Machine-learning estimates for possibly hypothetical materials (not first-principles results):

With ML-r2SCAN+rVV10, we obtain for Al3Sc(111) on B-ended HfB2(0001) (aluminium diboride structure) (remark: this method failed a lab check) a wetting angle θ of 0 deg.
Calculations on the CuPd(110)–ReO₃(110) interface with ML-r2SCAN+rVV10 (remark: this method failed a lab check) yield a wetting angle θ of 126 deg.
Calculations on the Sr(111)–N-terminated Ta₂N(112̄1) interface with ML-r2SCAN+rVV10 (remark: this method failed a lab check) yield a wetting angle θ of 0 deg.
With ML-r2SCAN+rVV10, we obtain for the CoAl(110)–Zr-terminated SrZrO₃(010) interface (remark: this method failed a lab check) a wetting angle θ of 119 deg.
With ML-r2SCAN+rVV10, we obtain for the Sn(100)–Zr-terminated SrZrO₃(010) interface (remark: this method failed a lab check) a wetting angle θ of 82 deg.
Calculations on the Au(001)–BaF₂(110) interface with ML-r2SCAN+rVV10 (remark: this method failed a lab check) yield a wetting angle θ of 135 deg.
With ML-r2SCAN+rVV10, we obtain for the Mg(0001)–anatase-type TiO₂(001) interface (remark: this method failed a lab check) a wetting angle θ of 25 deg.
Calculations on the Ni(001)–NbC(001) interface with ML-r2SCAN+rVV10 (remark: this method failed a lab check) yield a wetting angle θ of 79 deg.
With ML-r2SCAN+rVV10, we obtain for the Os(0001)–ZnO(112̄0) interface (remark: this method failed a lab check) a wetting angle θ of 121 deg.
With ML-r2SCAN+rVV10, we obtain for Pb(111) on WB(112) (α-MoB structure) (remark: this method failed a lab check) a wetting angle θ of 0 deg.
With ML-r2SCAN+rVV10, we obtain for the Rh(001)–InTaO₄(1̄11) interface (remark: this method failed a lab check) a wetting angle θ of 119 deg.
Calculations on the Sb(0001)–PdSi(011) interface with ML-r2SCAN+rVV10 (remark: this method failed a lab check) yield a wetting angle θ of 0 deg.
Calculations on the Ta(110)–V₂C(110) interface with ML-r2SCAN+rVV10 (remark: this method failed a lab check) yield a wetting angle θ of 49 deg.
With ML-r2SCAN+rVV10, we obtain for the Pd(111)–RhSi(001) interface (remark: this method failed a lab check) a wetting angle θ of 15 deg.
With ML-r2SCAN+rVV10, we obtain for the Au(111)–Ti₂N(101) interface (remark: this method failed a lab check) a wetting angle θ of 1 deg.
With ML-r2SCAN+rVV10, we obtain for the Zn(0001)–MgAl₂O₄(001) interface (remark: this method failed a lab check) a wetting angle θ of 99 deg.